Estimated by a model fitted to DFT

With estimated HSE06, we obtain for the complex formed by Ga incorporated on the P sublattice and an In-on-P antisite in zinc-blende indium phosphide a pair binding energy ((Ga_{P}-In_{P})× formed from Ga_{P}× + In_{P}×, positive = bound) of 0.75 eV. Calculations on the complex formed by Be incorporated on the Al sublattice and Sn incorporated on the Al sublattice in theta-aluminum oxide with ML-HSE06 (remark: shallow levels aren't counted) yield a charge-state transition level (+/0) under the CBM of 6.05 eV. Calculations on the complex formed by Te incorporated on the O sublattice and a vacancy on the Hf sublattice in ferroelectric orthorhombic hafnia with surrogate HSE06 yield a pair binding energy ((Te_{O}-V_{Hf})′′ formed from Te_{O}× + V_{Hf}′′, positive = bound) of 4.65 eV. With ML-HSE06, we obtain for the complex formed by Cd incorporated on the Ga sublattice and a vacancy on the Ga sublattice in beta-gallium(III) oxide (remark: shallow levels aren't counted) a charge-state transition level (2+/+) referenced to the VBM of 0.66 eV. With ML-HSE06, we obtain for the complex formed by an interstitial Cu atom and an interstitial Mn atom in 4H-silicon carbide a pair binding energy (Fermi level at the valence band maximum, positive = bound) of -0.59 eV. Calculations on Nb on Ga's site next to a vacancy of N in wurtzite GaN in P63mc with ML-HSE06 yield a pair binding energy (Fermi level in the middle of the gap, positive = bound) of -0.47 eV. With estimated HSE06, we obtain for the complex formed by a vacancy on the Zn sublattice and an interstitial vanadium atom in zincite (zinc oxide) a pair binding energy (neutral defects, positive = bound) of 6.61 eV. With estimated HSE06, we obtain for He hopping between interstitial positions in indium(III) oxide in Ia-3, #206 (bixbyite, charge state +2) a migration barrier of 1.13 eV. Calculations on the complex formed by Re incorporated on the Mo sublattice and W incorporated on the Mo sublattice in molybdenite (molybdenum disulphide) in P6₃/mmc, #194 with ML-predicted HSE06 (remark: shallow levels aren't counted) yield a charge-state transition level (+/0) referenced to the VBM of 0.98 eV. Calculations on the complex formed by Hf incorporated on the W sublattice and N incorporated on the Se sublattice in 2H-tungsten diselenide in P6₃/mmc, #194 with ML-predicted HSE06 yield a pair binding energy ((Hf_{W}-N_{Se})′′′ formed from Hf_{W}′′ + N_{Se}′, positive = bound) of -0.65 eV. With ML-predicted HSE06, we obtain for Ta on Zn's site next to interstitial Mn in zinc-blende ZnSe in F-43m (remark: shallow levels aren't counted) a charge-state transition level (3+/2+) referenced to the VBM of 0.14 eV. Calculations on Be hopping between interstitial positions in cadmium telluride in F-43m, #216 (zinc-blende, charge state +2) with ML-predicted r²SCAN yield a migration barrier of 0.66 eV. With ML-HSE06, we obtain for the complex formed by Be incorporated on the Ge sublattice and a vacancy on the O sublattice in α-quartz germania (remark: shallow levels aren't counted) a charge-state transition level (+/0) referenced to the VBM of 1.79 eV. With ML-r²SCAN, we obtain for vacancy-assisted diffusion of substitutional Zr on Ca sites in calcium fluoride in Fm-3m, #225 (fluorite-type, charge state 0) a migration barrier of 2.85 eV. With ML-HSE06, we obtain for the complex formed by Mg incorporated on the Ge sublattice and an interstitial Na atom in zinc-blende Si₀.₅Ge₀.₅ (alloy in an ordered configuration) a pair binding energy (Fermi level at the valence band maximum, positive = bound) of 0.5 eV. With surrogate HSE06, we obtain for Hf on Si's site next to Sr on Si's site in α-quartz SiO2 in P3221 a pair binding energy ((Hf_{Si}-Sr_{Si})• formed from Hf_{Si}× + Sr_{Si}•, positive = bound) of 0.82 eV. With surrogate HSE06, we obtain for vacancy-assisted diffusion of substitutional Cd on Y sites in yttria in Ia-3, #206 (bixbyite, charge state -3) a migration barrier of 2.56 eV. Calculations on Al on Ga's site next to Zr on In's site in InGaZnO4 in P2/m (an ordered alloy) with ML-predicted HSE06 yield a pair binding energy (neutral defects, positive = bound) of 0.05 eV. With estimated HSE06, we obtain for the complex formed by an interstitial H atom and an interstitial O atom in wurtzite aluminum nitride a pair binding energy (neutral defects, positive = bound) of 2.04 eV. Calculations on the complex formed by In incorporated on the Ti sublattice and Mg incorporated on the Sr sublattice in tetragonal STO in I4/mcm, #140 with ML-estimated HSE06 (remark: shallow levels aren't counted) yield a charge-state transition level (0/−) referenced to the VBM of 0.46 eV. Calculations on the complex formed by substitutional As and an interstitial Na atom in diamond-cubic germanium in Fd-3m, #227 with ML-predicted HSE06 yield a pair binding energy (neutral defects, positive = bound) of 0.11 eV. With ML-predicted HSE06, we obtain for In on Si's site next to Mg on Si's site in HfSiO4 in I41/amd (remark: shallow levels aren't counted) a charge-state transition level (2−/3−) referenced to the VBM of 2.15 eV. Calculations on the complex formed by Cu incorporated on the Zr sublattice and Na incorporated on the Zr sublattice in monoclinic zirconium dioxide in P2₁/c, #14 with ML-HSE06 yield a pair binding energy ((Cu_{Zr}-Na_{Zr})′′ formed from Cu_{Zr}′ + Na_{Zr}′, positive = bound) of 1.07 eV. Calculations on Cr hopping between interstitial positions in yttrium fluoride in Pnma, #62 (orthorhombic, charge state +1) with ML-HSE06 yield a migration barrier of 1.21 eV. With surrogate HSE06, we obtain for the complex formed by Ti incorporated on the Cu sublattice and an interstitial Co atom in cuprite copper(I) oxide (remark: shallow levels aren't counted) a charge-state transition level (+/0) referenced to the VBM of 1.24 eV. Calculations on the complex formed by La incorporated on the Hf sublattice and Na incorporated on the Hf sublattice in ordered Hf₀.₅Zr₀.₅O₂ in Pc, #7 (alloy in an ordered configuration) with ML-predicted HSE06 (remark: shallow levels aren't counted) yield a charge-state transition level (2−/4−) referenced to the VBM of 1.83 eV. Calculations on the complex formed by Zr incorporated on the Sc sublattice and an interstitial C atom in C-type scandia with ML-predicted HSE06 (remark: shallow levels aren't counted) yield a charge-state transition level (2+/+) referenced to the VBM of 2.75 eV. Calculations on vacancy-assisted diffusion of substitutional Ti on Ga sites in gallium antimonide in F-43m, #216 (zinc-blende, charge state 0) with ML-estimated r²SCAN yield a migration barrier of 1.67 eV. Calculations on the complex formed by Fe incorporated on the Si sublattice and Ti incorporated on the Si sublattice in beta-silicon nitride with estimated HSE06 (remark: shallow levels aren't counted) yield a charge-state transition level (+/0) referenced to the VBM of 0.24 eV. With ML-predicted HSE06, we obtain for the complex formed by F incorporated on the O sublattice and Ta incorporated on the Be sublattice in wurtzite beryllium oxide in P6₃mc, #186 a pair binding energy ((F_{O}-Ta_{Be})× formed from F_{O}• + Ta_{Be}′, positive = bound) of 2.48 eV. Calculations on the complex formed by Cu incorporated on the Ga sublattice and an interstitial N atom in cubic gallium arsenide with ML-predicted HSE06 yield a pair binding energy (Fermi level in the middle of the gap, positive = bound) of 0.73 eV. With ML-estimated HSE06, we obtain for the complex formed by substitutional Sn and an interstitial Li atom in diamond (carbon) a pair binding energy ((Sn_{C}-Liᵢ)× formed from Sn_{C}× + Liᵢ×, positive = bound) of 1.37 eV.